A fitted model's guesses for real and hypothetical materials

## rhombohedral Ba2ThTiO6 in R-3, (2-1-13) face
ML-r2SCAN+rVV10 results
ionisation energy: 5.56 eV

## monoclinic K6Hf6Zn3Sn2S22 in P2_1/m
ML-r2SCAN and r2SCAN+rVV10 results
static relative permittivity: 13.7

## TmZr4As4Se5 in Pnma, (010) surface
ML-r2SCAN+rVV10 results
electron work function: 4.65 eV

## rhombohedral Y8TePdSe6 in R-3m
ML-DFT (PBEsol) results
compression modulus: 79 GPa